Compound & Functional & Interface energy [J m-2] \\
\hline
RhIn in contact with N-terminated diamond(111) & ML-DFT (r2SCAN) & 4.5 \\
La2Ni3 on Si(001), with segregated Zr & ML-DFT (r2SCAN) & -1.0 \\